CuCaK₂Br₅ (Fddd, orthorhombic)
functional: ML-r2SCAN+rVV10
hole effective mass: 6.3 mₑ

Sn₂Rh₂Ho (I4/mmm, tetragonal)
functional: ML-r²SCAN
formation energy per atom: -0.67 eV per atom

R-3m RbNdSe2(10-14) on P42/mnm TiO2(100)
functional: ML-r2SCAN+rVV10 with HSE06 band edges
remark: 4f levels left out
VBO (RbNdSe₂ − TiO₂): 2.36 eV

USm₂O₅ (Pnma, orthorhombic)
functional: ML-r²SCAN
rigidity modulus: 68 GPa

amorphous Si82K10La8 oxide
functional: ML-r2SCAN with HSE06's shift
remark: a learned potential made the glass; this method failed a lab check
estimated Tauc-plot optical bandgap: 6.61 eV

MnGeTe₃ (R3̄, rhombohedral)
functional: ML-r²SCAN
remark: without LO-TO splitting
maximum zone-center phonon frequency (no LO-TO splitting): 268 1/cm

amorphous Si85Co15 oxynitride with 5% N
functional: ML-r²SCAN
remark: a learned potential made the glass
static k value: 4.53

Sc₂La₂Ge₂N (I4/mmm, tetragonal)
functional: ML-r2SCAN, quasi-harmonic to first order
average linear CTE at 300 K (r2SCAN): 10.2 10⁻⁶/K

orthorhombic lead zirconate (001) on orthorhombic zinc orthostannate (001) [spinel (100)], fit 2
functional: ML-r2SCAN+rVV10
remark: this method failed a lab check
work of separation per unit area: 2.08 J/m^2

non-crystalline 77.7SiO₂–11.4Al₂O₃–8ZrO₂–2.9B₂O₃ (mol%)
functional: ML-r²SCAN
remark: a learned potential made the glass
static k value: 4.85

AlGa₃P₄ (P4̄3m, cubic)
functional: ML-r²SCAN
static k value: 10.9

(021) MoNdO₄Cl surface (Pbam, orthorhombic), from the bulk band edges
functional: ML-r²SCAN
remark: 4f levels left out
VBM depth below vacuum: 8.08 eV

(11̄1) AcKSe₂ surface (P1̄, triclinic)
functional: ML-r2SCAN+rVV10
surface formation energy: 0.46 J/m^2

Si2SeS3 (Cm), Br on S's site
functional: ML-HSE06
remark: further charges may be stable
(+/0) defect level above the top of the valence band: 1.87 eV

(101) SmLaTe₃ surface (Pnma, orthorhombic)
functional: ML-r2SCAN+rVV10
remark: 4f levels left out
VBM depth below vacuum: 5.20 eV

non-crystalline In₁₂Sb₇Te₈₁
functional: ML-r2SCAN with HSE06's shift
remark: a learned potential made the glass; this method failed a lab check
estimated Tauc-plot optical bandgap: 0.61 eV